Machine-learning estimates, not calculations

{"formula": "alpha-Al2O3", "sg": "R-3c", "case": "C on Al's site next to Sc on Al's site", "xc": "ML-predicted DFT-HSE06", "remark": "shallow levels aren't counted", "(3+/2+) thermodynamic transition level below the conduction band edge [eV]": 7.9}
{"formula": "beta-Ga2O3", "sg": "C2/m", "case": "interstitial Be next to interstitial Cl", "xc": "estimated DFT-HSE06", "remark": "shallow levels aren't counted", "(2+/+) thermodynamic transition level below the conduction band edge [eV]": 1.69}
{"formula": "HfZrO₄ (HZO)", "sg": "#7", "case": "manganese substitutional on hafnium neighboring an antimony substitutional on zirconium, chemically ordered alloy", "xc": "surrogate DFT-HSE06", "remark": "shallow levels aren't counted", "(0/-) thermodynamic transition level below the conduction band edge [eV]": 2.93}
{"formula": "alpha-beryllium oxide", "case": "calcium substitutional on beryllium neighboring a cadmium substitutional on beryllium", "xc": "ML-DFT-HSE06", "remark": "shallow levels aren't counted", "(2-/4-) thermodynamic transition level below the conduction band edge [eV]": 0.03}